However they are worded, all statements below give machine-learned estimates of the named method's results, not calculations or measurements. Some random noise has been added.

Based on ML-estimated HSE06, the binding energy (energy cost of separating the pair) for neutral pair from neutral constituents for Zn on Ga's site next to interstitial Fe in zinc-blende GaAs (F-43m) is estimated at 1.6 eV.
The bulk-to-interface transfer energy (dopant energy at the best interface site minus that in the semiconductor) that ML-estimated r²SCAN assigns to an extra Li atom between lattice sites at the interface of Si(001) with an overlayer of K (remark: an idealized interface) is -0.4 eV.
Density functional theory with ML-estimated r²SCAN puts the relaxed adhesion energy (work per area to split the interface, minimized over which surface keeps the impurity) for the W(110)/TiC(110) stack with Si at 7.6 atoms per nm² between the layers (remark: not checked against measurements) at 3.4 J m⁻².
If you need the relaxed work of adhesion for Bi(0001)/PtSi(111) with S at 0.71 monolayer coverage between film and substrate (remark: not checked against measurements), ML-estimated r²SCAN gives about 0.36 J m⁻².
In the case of a single Na interstitial where Nb0.9Ti0.1O2.45 meets SiGe(001) (remark: an idealized interface; a learned potential made the glass), the solute segregation energy (energy with the dopant at its preferred interface site less that with it in the semiconductor) from ML-estimated r²SCAN is -3.5 eV.
Density functional theory with ML-estimated HSE06 puts the binding energy (positive if they attract) (between neutral defects) for interstitial Pd next to interstitial S in diamond-cubic Ge (Fd-3m) at 0.5 eV.
Estimated pairing energy (neutral defects, isolated defects minus complex) for a defect pair of interstitial Na and interstitial Ru (Naᵢ–Ruᵢ) in zincblende gallium(III) antimonide (F4̄3m, no. 216) (ML-estimated HSE06): 1.15 eV.
The value we adopt for the ML-estimated HSE06 trapping energy (energy released when the neutral cluster binds one more neutral interstitial) of S at an interstitial site held at a complex of one vacancy and three In on adjoining lattice sites in diamond-cubic germanium (Fd-3m) is 4.2 eV.
For the E$_{bind}$ (> 0 is attractive) for neutral pair from neutral constituents for the chlorine–aluminum complex (Cl$_{\mathrm{O}}$–Al$_{\mathrm{i}}$) in bixbyite In$_{2}$O$_{3}$ (Ia-3), the ML-estimated HSE06 value is about -1.76 eV.
With exchange and correlation described by ML-estimated r²SCAN, the dopant segregation energy (positive if the dopant prefers the semiconductor interior to every interface site) for Al at an interstitial site placed at the Mo3Ge (A15)-on-Ge(110) interface (remark: an idealized interface) is -3.3 eV.
As for Cr(110) on PbWO4(101) with N impurities at 2.8e14 cm⁻² where the two meet (remark: this method failed a lab check: a work of adhesion's change between two substrates), the interfacial work of separation (both surfaces relaxed, impurity retained by the one that binds it more strongly) with ML-estimated r²SCAN+rVV10 comes out at about 0.85 J m⁻².
The interstitial trapping energy (energy before capture minus energy after, neutral charge states throughout) for a cluster of one As substituted next to a vacancy in diamond-cubic Ge (Fd-3m) after capturing the Hf interstitial, according to ML-estimated HSE06, is 3.2 eV.
ML-estimated HSE06 | the Hf-Mn pair (Hf<sub>i</sub>–Mn<sub>i</sub>) in rutile TiO<sub>2</sub> | E<sub>bind</sub> (energy released on pairing) for neutral pair from neutral constituents | about -0.4 eV
